Q: What does ML-HSE06 + SOC give for Zn0.5Mg0.5Se/In0.25Al0.75As0.9375P0.0625 on GaAs(001) (remark: this method failed a lab check)?
A: The conduction band lineup (In0.25Al0.75As0.9375P0.0625 measured from Zn0.5Mg0.5Se) is 0.06 eV.

Task: estimate the ML-HSE06 + SOC result for Al0.375Ga0.625As/In0.4375Al0.5625As on GaAs(001) (remark: this method failed a lab check).
Answer: conduction band lineup (In0.4375Al0.5625As measured from Al0.375Ga0.625As) -0.14 eV

Q: What does ML-HSE06 + SOC give for the AlxGa1−xAs (x = 0.1875)/AlxGa1−xP (x = 0.5625) heterojunction grown on InAs(110) (remark: this method failed a lab check)?
A: The conduction band lineup (Al0.5625Ga0.4375P measured from Al0.1875Ga0.8125As) is 0.29 eV.

Task: estimate the ML-HSE06 + SOC result for the AlAs1−xSbx (x = 0.125)/GaAs1−xSbx (x = 0.6875) heterojunction grown on In0.3125Ga0.6875Sb(110) (remark: this method failed a lab check).
Answer: conduction band lineup (GaAs0.3125Sb0.6875 measured from AlAs0.875Sb0.125) -0.30 eV

Task: estimate the ML-HSE06 + SOC result for the GaAs/In0.0625Al0.6875Ga0.25P heterojunction grown on InP(001) (remark: this method failed a lab check).
Answer: conduction band lineup (In0.0625Al0.6875Ga0.25P measured from GaAs) 0.15 eV

Q: What does ML-HSE06 + SOC give for In0.5Al0.5As0.9375P0.0625/InAs0.8125P0.1875 on GaAs(001) (remark: this method failed a lab check)?
A: The conduction band lineup (InAs0.8125P0.1875 measured from In0.5Al0.5As0.9375P0.0625) is -0.66 eV.

Q: What does ML-HSE06 + SOC give for the Al0.75Ga0.25As0.5625Sb0.4375/In0.4375Al0.5Ga0.0625As heterojunction grown on In0.375Al0.625As(001) (remark: this method failed a lab check)?
A: The conduction band lineup (In0.4375Al0.5Ga0.0625As measured from Al0.75Ga0.25As0.5625Sb0.4375) is -0.41 eV.

Q: What does ML-HSE06 + SOC give for the AlAs1−xSbx (x = 0.75)/Al0.4375Ga0.5625As0.4375Sb0.5625 heterojunction grown on In0.4375Ga0.5625As(001) (remark: this method failed a lab check)?
A: The conduction band lineup (Al0.4375Ga0.5625As0.4375Sb0.5625 measured from AlAs0.25Sb0.75) is 0.17 eV.

Q: What does ML-HSE06 + SOC give for the HgxCd1−xS (x = 0.625)/InAs1−xPx (x = 0.8125) heterojunction grown on InP(001) (remark: this method failed a lab check)?
A: The conduction band lineup (InAs0.1875P0.8125 measured from Hg0.625Cd0.375S) is 0.69 eV.

Q: What does ML-HSE06 + SOC give for the InAs1−xPx (x = 0.125)/AlxGa1−xAs (x = 0.4375) heterojunction grown on InAs0.5P0.5(110) (remark: this method failed a lab check)?
A: The conduction band lineup (Al0.4375Ga0.5625As measured from InAs0.875P0.125) is 0.39 eV.

Task: estimate the ML-HSE06 + SOC result for the AlAs1−xPx (x = 0.5625)/Al0.25Ga0.75As0.625P0.375 heterojunction grown on AlAs0.5P0.5(001) (remark: this method failed a lab check).
Answer: conduction band lineup (Al0.25Ga0.75As0.625P0.375 measured from AlAs0.4375P0.5625) 0.47 eV

Q: What does ML-HSE06 + SOC give for In0.5625Al0.125Ga0.3125P/In0.4375Al0.5Ga0.0625P on InP(110) (remark: this method failed a lab check)?
A: The conduction band lineup (In0.4375Al0.5Ga0.0625P measured from In0.5625Al0.125Ga0.3125P) is 0.20 eV.